Approximate values: calculated results with some random noise added.

Within the approximate HSE06 approximation, the migration barrier for 3D diffusion for S migration by the interstitial mechanism in Y2O3 (Ia-3, bixbyite, charge +2) takes the value 1.40 eV.
The table lists the approximate HSE06 binding energy (positive = bound) for neutral pair from neutral constituents for a complex of a phosphorus vacancy defect and a silicon-for-indium substitution in InP (indium phosphide) as 0.69 eV.
When Se for Si in plane 3 (site 2, with 1 Ge and 3 Si as neighbours) at a contact of amorphous Ti0.33(Si,Ge)0.67 on Si0.5Ge0.5, sample 4 is treated with approximate HSE06 + SOC, the shift in the Schottky barrier for electrons is about -0.21 eV.
Method: approximate HSE06; property: metastable Ec − ε(0/+1); structure: a complex of an oxygen self-interstitial and a sulfur-for-oxygen substitution in monoclinic hafnium oxide (remark: S_O–O_i(0) has rearranged away from the named sites); value: 3.9 eV.
In the approximate r2SCAN description of C in place of Si at the interface of GaP on Si(001) (1.69×10¹⁴ per cm²), the change in ΔEv and ΔEc (GaP − Si) is 0.0 eV.
In the approximate HSE06 description of a complex of a phosphorus-for-nitrogen substitution and a carbon-for-gallium substitution in GaN (gallium nitride) (remark: C_Ga–P_N can rearrange into a lower defect), the metastable ε(+3/+4) − Ev is -0.20 eV.
The approximate HSE06 functional places the binding energy (positive = bound) for (Ge_Ga–Zn_Ga)• formed from Ge_Ga• + Zn_Ga× for a complex of a zinc-for-gallium substitution and a germanium-for-gallium substitution in β-gallium oxide (#12) at about 0.1 eV.
The table lists the approximate HSE06 ε(-1/0) − Ev for a complex of the hydrogen interstitial and a gallium vacancy defect in GaN (gallium nitride) as 1.1 eV.
As for an oxygen vacancy defect in orthorhombic HfO2 (hafnium oxide) (#29), the ε(-1/0) − Ev with approximate PBE0 comes out at about 6.38 eV.
Approximate r2SCAN+rVV10 with HSE06 band edges | a MoSSe/antimonene van der Waals heterostructure | CBO (top layer − the bottom layer) | -0.50 eV
Note on a complex of a nitrogen vacancy defect and an oxygen-for-nitrogen substitution in beta-silicon nitride: Ec − ε(-1/0) with approximate HSE06 is about 1.6 eV.
The approximate r2SCAN number for the migration barrier for 3D diffusion of vacancy-mediated copper diffusion on the titanium sublattice in rock-salt titanium carbide (remark: The search reached its limit of time before it had tried every likely hop, so a lower path is likelier than usual; The C atoms round a vacancy of Ti can bond to each other in many ways, of which a search meets only some) is about 5.28 eV.
The CBO (second layer − the first layer) that approximate HSE06 + SOC assigns to InAs0.375P0.625/InAs on GaSb(001) is -0.4 eV.
The table lists the approximate r2SCAN+rVV10 with HSE06 band edges VBO (bottom layer − the top layer) for Bi2Te2Se on GaTe (remark: this method failed a lab check: barrier for holes) as -0.5 eV.
Turning to Fm-3m HfB12(100) on P-3m1 Sb2Te(0001), the approximate r2SCAN+rVV10 work of interfacial separation amounts to about 1.12 J m⁻².
The entry for a WSeTe/HfSe2 van der Waals heterostructure (remark: unreliable, as it has next to no gap; this method failed a lab check: barrier for holes) records the approximate r2SCAN+rVV10 with HSE06 band edges VBO (bottom layer − the top layer) as -1.4 eV.
